compound; method; remark; estimated optical band gap Eg from the Tauc plot [eV]
amorphous Sn0.73Ti0.27O2; ML-r2SCAN with HSE06's shift; "a learned potential made the glass; this method failed a lab check"; 3.2
amorphous As39Ge10Se51; ML-r2SCAN with HSE06's shift; "a learned potential made the glass; this method failed a lab check"; 1.5
amorphous Bi87Ta13; ML-r2SCAN with HSE06's shift; "a learned potential made the glass; this method failed a lab check"; 1.1
amorphous Si34Pb29Ba22Te15 oxide; ML-r2SCAN with HSE06's shift; "a learned potential made the glass; this method failed a lab check"; 3.7
amorphous B2O3-SiO2-Ta2O5-MgO (24.8 mol% MgO, 24.1 mol% B2O3 and 13.8 mol% Ta2O5, balance SiO2); ML-r2SCAN with HSE06's shift; "a learned potential made the glass; this method failed a lab check"; 5.3
amorphous Si72Ga14Ca14 oxynitride with 16% N; ML-r2SCAN with HSE06's shift; "a learned potential made the glass; this method failed a lab check"; 5.4
amorphous In2O3-SiO2-SnO2 (37 mol% SnO2 and 23.5 mol% In2O3, balance SiO2); ML-r2SCAN with HSE06's shift; "a learned potential made the glass; this method failed a lab check"; 3.0
amorphous Al90La10 oxynitride with 49% N; ML-r2SCAN with HSE06's shift; "a learned potential made the glass; this method failed a lab check"; 4.4